Crystal & Symmetry & System & Theory & Remark & Result \\
\hline
amorphous zirconium titanium gallium aluminum oxide (Zr0.55Ti0.2Ga0.16Al0.09O1.875) & - & - & ML-r2SCAN with HSE06's shift & a learned potential made the glass; this method failed a lab check & predicted Tauc gap 4.44 eV \\
orthorhombic La4CuAuN2 & Amm2 & - & ML-HSE06 & - & predicted band gap 0.00 eV \\
amorphous tin zirconium tungsten germanium oxide (Sn0.63Zr0.25W0.09Ge0.03O2.09) & - & - & ML-r2SCAN+rVV10 & a learned potential made the glass & Young's modulus 118 GPa \\
antimony(01-12)/1L bismuth telluride contact & - & - & ML-r2SCAN+rVV10 with HSE06 band edges & this method failed a lab check & electron barrier -0.62 eV \\
hexagonal gallium(III) nitride & P6_3mc & H_i center & an ML model of the study of a defect (r2SCAN, against HSE06's band edges) & further charges may be stable & defect's formation energy in mid-gap, under the growth that favours it 1.99 eV \\
β-Al1.25In0.5Ga0.25O3/β-Ga1.75In0.25O3 heterojunction on a (010) β-Al0.5Ga1.5O3 substrate & - & - & an ML model of a dielectric-dependent hybrid + spin-orbit coupling & this method failed a lab check & electron barrier from the first layer into the second -0.62 eV \\
F-43m AlP(110) on P2/c ZnWO4(110) & - & - & ML-r2SCAN+rVV10 & this method failed a lab check & work of separation 1.12 J/m² \\
monoclinic Ac3Cd2CoBi18Cl36 & Cc & - & ML-r2SCAN+rVV10 & - & formation energy -1.26 eV per atom \\